ML estimates for real and hypothetical materials (not calculations).

When a neutral tellurium monovacancy in In₂GeTe₂ (P3̄m1) (Te-rich regime) is calculated with ML-r²SCAN+rVV10, the energy of formation is 2.04 eV. When a neutral S vacancy in Ag2CdGeSeS3 (Cm) (S-rich) is calculated with ML-DFT-r2SCAN, the energy of formation is 1.84 eV. When a neutral Pt vacancy in TiPt3 (Pm-3m) (Pt-rich) is calculated with ML-DFT-r2SCAN, the energy of formation is 1.83 eV. When a neutral Li vacancy in LiIrGe3 (P4/nmm) (Li-rich) is calculated with ML-DFT-r2SCAN, the energy of formation is 1.17 eV. We ran ML-DFT-r2SCAN on a neutral selenium monovacancy in PaMn₂Se₃S₂ (Cmce) (Se-rich regime) and found that its energy of formation is 1.71 eV. When a neutral oxygen monovacancy in Ca₄Zr₄Ge₇BO₂₈ (P1) (O-rich regime) is calculated with ML-DFT-r2SCAN, the energy of formation is -0.01 eV. We ran ML-DFT-r2SCAN on a neutral gold monovacancy in YAu₄Zn₂Al (P3m1) (Au-rich regime) and found that its energy of formation is 0.89 eV. We ran ML-r²SCAN+rVV10 on a neutral sulfur monovacancy in YZrAl₂As₃S₇ (Pna2₁) (S-rich regime) and found that its energy of formation is 2.93 eV. We ran ML-DFT-r2SCAN on a neutral gold monovacancy in Mg₁₂Au₂Ga₅ (C2/m) (Au-rich regime) and found that its energy of formation is 2.03 eV. We ran ML-DFT-r2SCAN on a neutral vanadium monovacancy in TiVLi₂ (Cmcm) (V-rich regime) and found that its energy of formation is 1.40 eV. We ran ML-DFT-r2SCAN on a neutral magnesium monovacancy in MgAgSb (magnesium silver antimonide) (C2/m) (Mg-rich regime) and found that its energy of formation is 0.83 eV. We ran ML-DFT-r2SCAN on a neutral zirconium monovacancy in ZrRuB (Pmma) (Zr-rich regime) and found that its energy of formation is 4.38 eV.